* rhombohedral In27Sn9N32O8 [R-3m, #166]: ML-r²SCAN predicted band gap 0.00 eV
* Sc3CoC4 on Si(110): ML-r²SCAN with HSE06 band edges (remark: this method failed a lab check) Schottky barrier height for electrons 0.40 eV
* Cu3Au(111) on NaTaO3(010) (orthorhombic perovskite structure): ML-r²SCAN+rVV10 (remark: this method failed a lab check) interfacial cleavage energy 0.61 J/m^2
* tetragonal HfTiON2 [I4mm, #107]: ML-HSE electronic part of the relative permittivity (εel) 5.58
* triclinic Pb4Sn2SbAsO13 [P1, #1]: ML-r²SCAN ΔEf -1.52 eV/atom
* amorphous SiBaOxNy (Si:Ba = 60:40, O:N = 70:30): ML-r²SCAN+rVV10 (remark: a learned potential made the glass) E_form -2.56 eV/atom
* Ga2Fe3Rh3S6O6 [P21/m]: ML-r²SCAN ΔEf -1.09 eV/atom
* Mg2VO3 [Immm], neutral O vacancy, O-rich: ML-r²SCAN+U defect formation energy 6.71 eV
* monoclinic PbPdAg2Cl8 [C2/m, #12]: ML-HSE predicted band gap 1.51 eV
* orthorhombic SrSnTe3 [Pnma, #62]: ML-r²SCAN shear elastic modulus 15.5 GPa
* I4/mmm Mn2Au (001)/R-3m NaInS2 (10-11) interface: ML-r²SCAN+rVV10 (remark: this method failed a lab check) work of separation (WoS) 1.40 J/m^2
* Au (001)/CaO (001) interface: ML-r²SCAN+rVV10 with HSE06 band edges Schottky barrier height for electrons 3.43 eV
* tetragonal FrAl2Bi2 [P4/mbm, #127]: ML-r²SCAN+rVV10 plasma energy ħω_p 3.37 eV
* Fm-3m RbF (100) with a P4/mmm FePt (001) overlayer, coincidence cell 2: ML-r²SCAN+rVV10 with HSE06 band edges (remark: this method failed a lab check) Schottky barrier height for electrons 2.92 eV
* BL V3WSe8: ML-r²SCAN+rVV10 (remark: this method failed a lab check) reversible work of separation per unit interface area 0.354 J/m^2
* trigonal Sr8Zn15Pt20Au5 [P3m1, #156]: ML-r²SCAN plasma energy ħω_p 3.10 eV